Ga0.3125In0.6875P/Al0.9375In0.0625As heterostructure on GaAs0.5625P0.4375(001) by ML-HSE06 + spin-orbit coupling (remark: this method failed a lab check) → VBM of In0.6875Ga0.3125P relative to In0.0625Al0.9375As 0.06 eV
Ge0.21875Si0.78125/Hg0.125Zn0.875Se heterostructure on Si(001) by ML-HSE06 + spin-orbit coupling (remark: this method failed a lab check) → VBM of Si0.78125Ge0.21875 relative to Zn0.875Hg0.125Se 0.46 eV
Si/ZnS0.5Se0.125Te0.375 heterostructure on Si(001) by ML-HSE06 + spin-orbit coupling (remark: this method failed a lab check) → VBM of Si relative to ZnS0.5Se0.125Te0.375 0.02 eV
In0.25Al0.75As0.1875P0.8125/Si0.6875Ge0.28125Sn0.03125 heterostructure on Ge(110) by ML-HSE06 + spin-orbit coupling (remark: this method failed a lab check) → VBM of In0.25Al0.75As0.1875P0.8125 relative to Si0.6875Ge0.28125Sn0.03125 -0.89 eV
MgTe0.5S0.5/Al0.5In0.5Sb heterostructure on In0.375Al0.625Sb(110) by ML-HSE06 + spin-orbit coupling (remark: this method failed a lab check) → VBM of MgS0.5Te0.5 relative to In0.5Al0.5Sb -1.52 eV
GaSb/Al0.4375Ga0.5625As on In0.125Ga0.875P(001) by ML-HSE06 + spin-orbit coupling (remark: this method failed a lab check) → VBM of GaSb relative to Al0.4375Ga0.5625As 1.47 eV
Ga0.4375In0.5625As/Al0.4375Ga0.5625As0.1875Sb0.8125 heterostructure on InP(110) by ML-HSE06 + spin-orbit coupling (remark: this method failed a lab check) → VBM of In0.5625Ga0.4375As relative to Al0.4375Ga0.5625As0.1875Sb0.8125 -0.54 eV
Cd0.6875Zn0.3125S/Zn0.3125Cd0.6875S0.9375Se0.0625 heterostructure on Ge(110) by ML-HSE06 + spin-orbit coupling (remark: this method failed a lab check) → VBM of Zn0.3125Cd0.6875S relative to Zn0.3125Cd0.6875S0.9375Se0.0625 -0.07 eV
CdSe0.6875S0.3125/MgTe0.375S0.625 heterostructure on ZnTe(001) by ML-HSE06 + spin-orbit coupling (remark: this method failed a lab check) → VBM of CdS0.3125Se0.6875 relative to MgS0.625Te0.375 -0.10 eV
GaSb0.125As0.875/MgS heterostructure on GaP(001) by ML-HSE06 + spin-orbit coupling (remark: this method failed a lab check) → VBM of GaAs0.875Sb0.125 relative to MgS 2.54 eV
Sn0.125Ge0.875/Ge0.59375Si0.40625 heterostructure on GaAs(001) by ML-HSE06 + spin-orbit coupling (remark: this method failed a lab check) → VBM of Ge0.875Sn0.125 relative to Si0.40625Ge0.59375 0.55 eV
Ge/In0.375Ga0.625P on Si0.5Ge0.5(110) by ML-HSE06 + spin-orbit coupling (remark: this method failed a lab check) → VBM of Ge relative to In0.375Ga0.625P 1.04 eV
In0.125Al0.5Ga0.375As/Si0.125Ge0.875 on GaAs(001) by ML-HSE06 + spin-orbit coupling (remark: this method failed a lab check) → VBM of In0.125Al0.5Ga0.375As relative to Si0.125Ge0.875 -0.73 eV
In0.0625Al0.9375As0.9375P0.0625/InP heterostructure on InP(001) by ML-HSE06 + spin-orbit coupling (remark: this method failed a lab check) → VBM of In0.0625Al0.9375As0.9375P0.0625 relative to InP 0.10 eV
MgS0.5625Se0.4375/AlAs0.5Sb0.5 on In0.875Ga0.125P(001) by ML-HSE06 + spin-orbit coupling (remark: this method failed a lab check) → VBM of MgS0.5625Se0.4375 relative to AlAs0.5Sb0.5 -2.27 eV
In0.5Al0.1875Ga0.3125As/AlSb0.9375As0.0625 heterostructure on InP(001) by ML-HSE06 + spin-orbit coupling (remark: this method failed a lab check) → VBM of In0.5Al0.1875Ga0.3125As relative to AlAs0.0625Sb0.9375 -0.51 eV